Estimated by a model fitted to DFT

According to surrogate r2SCAN+rVV10, tetragonal TiGa3(112)/cubic Ca3BiN(110) (remark: this method failed a lab check: work of separation) has a work of separation of 1.1 J/m².

According to surrogate r2SCAN+rVV10, cubic Ba3SnO(100)/rhombohedral LaCuO2(01-12) (remark: this method failed a lab check: work of separation) has a work of separation of 1 J/m².

According to surrogate r2SCAN+rVV10, monoclinic Pd7Se2(001)/hexagonal ZnO(11-20) (remark: this method failed a lab check: work of separation) has a work of separation of 1.3 J/m².

At the surrogate r2SCAN+rVV10 level, hexagonal Ti2AlC(0001)/tetragonal HfO2(001) (remark: this method failed a lab check: work of separation) shows a work of separation of 2.9 J/m².

At the surrogate r2SCAN+rVV10 level, Fm-3m Au(111) on C2/m CuAl(11-2) shows a work of separation of 2.7 J/m².

According to surrogate r2SCAN+rVV10, Pbam Ru5Si3(110) on Pm-3m PrMg(110) has a work of separation of 3.6 J/m².

According to surrogate r2SCAN+rVV10, C2/m TiO(001) on Im-3m Ta(111) has a work of separation of 3.2 J/m².

According to surrogate r2SCAN+rVV10, Tl(0001)/ZrC(110) (rock salt structure) (remark: this method has passed no lab check, and failed one on pairs that react) has a work of separation of 1.8 J/m².

At the surrogate r2SCAN+rVV10 level, hexagonal TaB2(0001)/orthorhombic RuAs2(010) (remark: this method failed a lab check: work of separation) shows a work of separation of 4.3 J/m².

According to surrogate r2SCAN+rVV10, C15 MgCu2(111)/tetragonal TiAlN2(001) [rock salt (100)] has a work of separation of 2.3 J/m².

At the surrogate r2SCAN+rVV10 level, TiSi2(010) (Cmcm)/tetragonal Ag2BaGeS4(001) (remark: this method failed a lab check: work of separation) shows a work of separation of 1.4 J/m².

At the surrogate r2SCAN+rVV10 level, cubic TiC(100)/hexagonal Be(0001) shows a work of separation of 2.5 J/m².